Estimated by a model fitted to DFT

When CrB4(100) (Pnnm) on Mo(110) (Im-3m) is calculated with ML-r²SCAN+rVV10, the work of separation (WoS) is 5.95 J m-2.
When P4/mmm NbIr(101) on P-3m1 CaZn2As2(0001) is calculated with ML-r²SCAN+rVV10 (remark: this method failed a lab check: work of separation), the work of separation (WoS) is 2.03 J m-2.
When TaSi2(0001) (P6422) on Pt2Si(101) (I4/mmm) is calculated with ML-r²SCAN+rVV10, the work of separation (WoS) is 3.6 J m-2.
We ran ML-r²SCAN+rVV10 on NbN(100) (Fm-3m) on Nb3Sn(110) (Pm-3n) and found that its work of separation (WoS) is 3.51 J m-2.
We ran ML-r²SCAN+rVV10 on the interface between V(110) and NbN(110) (rock salt structure) (remark: this method has passed no lab check, and failed one on pairs that react) and found that its interfacial cleavage energy is 4.69 J m-2.
When LaRh2(100) (Fd-3m) on ZrC(100) (Fm-3m) is calculated with ML-r²SCAN+rVV10, the work of separation (WoS) is 2.49 J m-2.
We ran ML-r²SCAN+rVV10 on W2C(101) (Pbcn) on MoTe2(0001) (P63/mmc) (remark: this method failed a lab check: work of separation) and found that its work of separation (WoS) is 1.48 J m-2.
When the interface between Ce(001) and MgF2(101) (rutile structure) is calculated with ML-r²SCAN+rVV10 (remark: this method failed a lab check: a work of adhesion's change between two substrates), the interfacial cleavage energy is 0.78 J m-2.
We ran ML-r²SCAN+rVV10 on SrAg5(10-10) (P6/mmm) on MnPt(101) (P4/mmm) and found that its work of separation (WoS) is 2.31 J m-2.
We ran ML-r²SCAN+rVV10 on SrRuO3(010) (Pnma) on VN(100) (Fm-3m) and found that its work of separation (WoS) is 4.24 J m-2.
When CuGaO2(01-12) (R-3m) on Sb2TeSe2(0001) (R3m) is calculated with ML-r²SCAN+rVV10, the work of separation (WoS) is 0.4 J m-2.
We ran ML-r²SCAN+rVV10 on Pt2Ge(11-21) (P-62m) on MnTiO3(01-12) (R-3) (remark: this method failed a lab check: work of separation) and found that its work of separation (WoS) is 1.42 J m-2.